Output of a DFT surrogate (not first-principles results)

With an ML model of a dielectric-dependent hybrid+SOC, we obtain for SrHf0.25Ti0.75O3/LaGa0.5Sc0.5O3 on SrTiO3(001) (remark: this method failed a lab check) an electron barrier from the first layer into the second of 2.90 eV.
Calculations on La5Te4Ga (I4/m, #87) with ML-r²SCAN+rVV10 yield a predicted band gap of 0.00 eV.
Calculations on a-Zn0.5In0.32Si0.18Ox with ML-r²SCAN+rVV10 (remark: a learned potential made the glass) yield a density of 5.43 g/cm³.
With an ML model of a dielectric-dependent hybrid+SOC, we obtain for the interface of β-In0.25Al0.75GaO3 with β-In0.5Al1.5O3 (substrate: β-Al0.75In0.5Ga0.75O3(010)) (remark: this method failed a lab check) a hole barrier from the first layer into the second of 0.28 eV.
With ML-r2SCAN, we obtain for BaZn2Se3 (Cmc21) a formation energy of -1.31 eV/atom.
Calculations on PdP2O6(010) on top of hexagonal MoTe2(0001), coincidence cell 2 with ML-r²SCAN+rVV10 with HSE06 band edges yield a valence offset (film less substrate) of -2.38 eV.
Calculations on ordered CaSn0.5Si0.5O2Cl (P-1, #2) with ML-r²SCAN+rVV10 yield a bulk modulus of 45.3 GPa.
With ML-r²SCAN+rVV10, we obtain for the NaBiO2 homobilayer (remark: this method failed a lab check) a work of separation of 0.392 J/m².
With ML-r2SCAN, we obtain for a neutral titanium-site vacancy in Ti2HfSi2 (I4/mmm, #139) (Ti-rich regime) a formation energy of 2.85 eV.
With ML-r²SCAN with HSE06 band edges, we obtain for the Au3Cu/GaAs(001) interface (remark: this method failed a lab check) an electron barrier of 0.78 eV.
Calculations on interstitial H in InP (P63mc) with an ML model of the study of a defect (r²SCAN+rVV10, against HSE06's band edges) (remark: further charges may be stable) yield a defect's formation energy in mid-gap, under the growth that favours it of 1.73 eV.
With ML-r2SCAN, we obtain for a neutral S vacancy in AlW4S8 (F-43m) (S-rich) a formation energy of 3.65 eV.
Calculations on CoYB2O6 (P212121, #19) with ML-r2SCAN yield a formation energy of -2.61 eV/atom.
With ML-r²SCAN+rVV10 with HSE06 band edges, we obtain for monolayer ZrNCl on 1T-TaS2 (remark: this method failed a lab check) an electron barrier of 0.66 eV.
With ML-HSE06+SOC, we obtain for the interface of CdSe0.625S0.375 with Al0.5625Ga0.4375As0.4375Sb0.5625 (substrate: GaSb(001)) (remark: this method failed a lab check) a hole barrier from the first layer into the second of -1.24 eV.
With ML-r2SCAN, we obtain for Ga2Ca3O5Se (P4/mmm, #123) an electronic permittivity of 4.37.